Calculated results with some random noise added

- 4H-SiC, Al atom occupying a Si site next to B replacing a C atom: approximate HSE06 binding energy for Al_Si(0) + B_C(0) → Al_Si–B_C(0) 1.06 eV
- monoclinic ZrO2 (P21/c), hafnium atom occupying a zirconium site paired with an extra, interstitial hydrogen atom: approximate HSE06 equilibrium binding energy at mid-gap -0.07 eV
- zinc-blende GaAs, S-on-As substitution and Si on the As sublattice side by side: approximate HSE06 binding energy with pair and constituents neutral 0.93 eV
- Ge-I, 1NN complex of substitutional Ga on the Ge site with a single S atom replacing Ge: approximate HSE06 defect-pair binding energy for Ga_Ge(-1) + S_Ge(+1) → Ga_Ge–S_Ge(0) 1.12 eV
- wurtzite GaN (P63mc), complex of the N monovacancy and substitutional Fe on the Ga site at nearest-neighbour separation: approximate HSE06 Fermi-level-dependent binding energy at the conduction band's bottom 2.14 eV